Estimates, from a fitted model

# ML-estimated energy gap [electron volts]; ML-estimated atomic volume [Å³]; ML-estimated melting point [K]
NaSb₀.₂₅As₀.₇₅F₆ is 5.58, 15.20, 574
In4GeSe7 [Pc] is 1.83, 27.6, 1095
As₀.₆P₀.₄S₃ is 2.48, 25.4, 543
Cd₄Sb₂I₂.₂₅Cl₀.₇₅ is 1.80, 31.8, 816
Sr3Ga2N4 is 2.41, 16.01, 1661
GeClO is 4.45, 21.3, 559
Cu₁.₅₆₈Tl₀.₃₉₂S is 1.11, 17.71, 975
NaCd₄P₂.₅₅V₀.₄₅ is 0.78, 22.1, 976
PrRbSiS₄ [#4] is 3.57, 26.2, 1350
In10Te6S9 is 1.85, 30.4, 1076
ZnSb₀.₅As₀.₅ is 0.64, 21.9, 929
Ti₄K₂O₉ is 3.30, 13.17, 1650
Sr₂Sn₀.₃Ge₀.₇Te₅ is 0.70, 33.3, 1104
Nd2ScCoO6 is 2.19, 11.96, 2346
Mn₀.₃TePb₀.₇ is 0.51, 31.4, 1051
Al₀.₉In₀.₁N is 4.96, 10.90, 2378